Estimates for ideal, clean interfaces

formula & functional & remark & work of separation [J/m^2] \\
\hline
tetragonal NbPd$_{3}$ (112) on top of rhombohedral Bi (01-12) & surrogate r2SCAN+rVV10 & - & 2.18 \\
orthorhombic ScGe (010) on top of tetragonal CuInSe$_{2}$ (110) & surrogate r2SCAN+rVV10 & this method failed a lab check: work of separation & 1.36 \\
rhombohedral Bi (0001) on top of hexagonal WN (0001) & surrogate r2SCAN+rVV10 & - & 1.49 \\
tetragonal HfO$_{2}$ (001) on top of orthorhombic BeSiN$_{2}$ (100) & surrogate r2SCAN+rVV10 & - & 2.42 \\
hexagonal K$_{3}$P (10-10) on top of tetragonal KAgO (101) & surrogate r2SCAN+rVV10 & - & 0.47 \\
C2/m Ni3Sn4(100) on Pnma SrRuO3(010) & surrogate r2SCAN+rVV10 & - & 2.61 \\
P63/mmc TiSe(10-10) on I4/mmm NbGa3(112) & surrogate r2SCAN+rVV10 & - & 1.47 \\
Pmmn Cu3Sn(001) on Pm-3m TmIn3(111) & surrogate r2SCAN+rVV10 & - & 1.69 \\
rock-salt HoS (100) on top of rock-salt MgO (100) & surrogate r2SCAN+rVV10 & this method failed a lab check: work of separation & 0.6 \\
β′-NbRu (101) on top of cubic SrPd$_{2}$ (100) & surrogate r2SCAN+rVV10 & - & 2.91 \\
P21/c Ba2TiO4(010) on Imma Zn2SnO4(101) [spinel (111)] & surrogate r2SCAN+rVV10 & - & 1.69 \\
tetragonal ZrO$_{2}$ (101) on top of orthorhombic OsAs$_{2}$ (010) & surrogate r2SCAN+rVV10 & - & 0.73 \\